Estimated by a model fitted to DFT

We ran ML-estimated r2SCAN+rVV10 on ThSe(100) (Fm-3m) deposited on V3B4(112) (Immm) and found that its interface separation energy is 2.38 J/m^2.
When PdAs2(100) (Pa-3) deposited on LiI(100) (Fm-3m) is calculated with ML-estimated r2SCAN+rVV10 (remark: this method failed a lab check: work of separation), the interface separation energy is 0.45 J/m^2.
When the Pt3Sn(111)–corundum-type Al2O3(0001) interface is calculated with ML-estimated r2SCAN+rVV10 (remark: this method failed a lab check: a work of adhesion's change between two substrates), the work of interfacial separation per unit area is 1.15 J/m^2.
We ran ML-estimated r2SCAN+rVV10 on NbRu(101) (P4/mmm) deposited on BaCeO3(001) (Pnma) (remark: this method failed a lab check: work of separation) and found that its interface separation energy is 2.27 J/m^2.
We ran ML-estimated r2SCAN+rVV10 on TaNi2(001) (I4/mmm) deposited on NbSi2(0001) (P6222) and found that its interface separation energy is 4.48 J/m^2.
We ran ML-estimated r2SCAN+rVV10 on MgF2(100) (P42/mnm) deposited on KMgF3(100) (Pm-3m) and found that its interface separation energy is 0.55 J/m^2.
When Zr9S2(001) (I41/amd) deposited on Cr3Si(100) (Pm-3n) is calculated with ML-estimated r2SCAN+rVV10, the interface separation energy is 4.11 J/m^2.
When Cmcm LaRh(010) on Pnma SrCaSi(001) is calculated with ML-estimated r2SCAN+rVV10 (remark: this method failed a lab check: work of separation), the interface separation energy is 1.2 J/m^2.
When VRh3(100) (Pm-3m) deposited on Ni3Sn4(001) (C2/m) is calculated with ML-estimated r2SCAN+rVV10, the interface separation energy is 3.77 J/m^2.
When Ni3Se2(01-12) (R32) deposited on Rb2PtCl6(110) (Fm-3m) is calculated with ML-estimated r2SCAN+rVV10 (remark: this method failed a lab check: work of separation), the interface separation energy is 0.22 J/m^2.
When YB2(10-11) (P6/mmm) deposited on La4Ti3O12(0001) (R-3) is calculated with ML-estimated r2SCAN+rVV10 (remark: this method failed a lab check: work of separation), the interface separation energy is 1.77 J/m^2.
When BaNiO3(10-10) (P63/mmc) deposited on LaCrO3(110) (Pnma) is calculated with ML-estimated r2SCAN+rVV10, the interface separation energy is 1.24 J/m^2.
When NaInSe2(01-12) (R-3m) deposited on FeAs2(010) (Pnnm) is calculated with ML-estimated r2SCAN+rVV10, the interface separation energy is 0.63 J/m^2.
When HfRu(110) (Pm-3m) deposited on K2O(110) (Fm-3m) is calculated with ML-estimated r2SCAN+rVV10 (remark: this method failed a lab check: work of separation), the interface separation energy is 2.01 J/m^2.
We ran ML-estimated r2SCAN+rVV10 on the CuPd(110)–CoO-terminated PtCoO2(01−11) interface (remark: this method has passed no lab check, and failed one on pairs that react) and found that its work of interfacial separation per unit area is 2.53 J/m^2.
We ran ML-estimated r2SCAN+rVV10 on NbRh3(110) (Pm-3m) deposited on WS2(0001) (P63/mmc) (remark: this method failed a lab check: work of separation) and found that its interface separation energy is 1.67 J/m^2.
When Cmme Pb2OClF(010) on R-3m LiCoO2(10-14) is calculated with ML-estimated r2SCAN+rVV10, the interface separation energy is 0.53 J/m^2.
We ran ML-estimated r2SCAN+rVV10 on BaZrO3(110) (Pm-3m) deposited on FeSi(110) (P213) and found that its interface separation energy is 1.89 J/m^2.
We ran ML-estimated r2SCAN+rVV10 on the Sn(100)–YPO4(100) interface (remark: this method failed a lab check: a work of adhesion's change between two substrates) and found that its work of interfacial separation per unit area is 0.47 J/m^2.
We ran ML-estimated r2SCAN+rVV10 on CuI(11-20) (P63mc) deposited on CuGaSe2(101) (I-42d) and found that its interface separation energy is 0.36 J/m^2.
When TiSi(110) (Pnma) deposited on Ni3B(010) (Pnma) is calculated with ML-estimated r2SCAN+rVV10, the interface separation energy is 4.74 J/m^2.
When FeF2(001) (P42/mnm) deposited on YOF(0001) (R-3m) is calculated with ML-estimated r2SCAN+rVV10, the interface separation energy is 0.77 J/m^2.
We ran ML-estimated r2SCAN+rVV10 on the Cu3Au(111)–TiC(001) interface (remark: this method has passed no lab check, and failed one on pairs that react) and found that its work of interfacial separation per unit area is 2.14 J/m^2.
When P-6m2 NbN(10-11) on Pnnm CrB4(100) is calculated with ML-estimated r2SCAN+rVV10, the interface separation energy is 4.63 J/m^2.
We ran ML-estimated r2SCAN+rVV10 on Pnma HfSi(210) on P-31m SrSb2O6(10-12) (remark: this method failed a lab check: work of separation) and found that its interface separation energy is 2.43 J/m^2.
When CdO(100) (Fm-3m) deposited on MgAl2Se4(0001) (R-3m) is calculated with ML-estimated r2SCAN+rVV10, the interface separation energy is 0.39 J/m^2.
We ran ML-estimated r2SCAN+rVV10 on Ti2O3(0001) (R-3c) deposited on BaSe3(100) (P-421m) (remark: this method failed a lab check: work of separation) and found that its interface separation energy is 2.22 J/m^2.
We ran ML-estimated r2SCAN+rVV10 on Pm-3m LaPd3(110) on I-42d CuInSe2(101) (remark: this method failed a lab check: work of separation) and found that its interface separation energy is 1.94 J/m^2.
When TaMoN(001) (P4/nmm) deposited on PtIn2(110) (Fm-3m) is calculated with ML-estimated r2SCAN+rVV10, the interface separation energy is 1.42 J/m^2.
When Co(0001) on CdF2(111) (fluorite structure) is calculated with ML-estimated r2SCAN+rVV10 (remark: this method failed a lab check: a work of adhesion's change between two substrates), the work of interfacial separation per unit area is 0.85 J/m^2.
When Si3N4(10-10) (P31c) deposited on BeTe(110) (F-43m) is calculated with ML-estimated r2SCAN+rVV10, the interface separation energy is 1.85 J/m^2.
We ran ML-estimated r2SCAN+rVV10 on Pm-3m YAg(111) on P63/mmc Mg(10-11) and found that its interface separation energy is 1.86 J/m^2.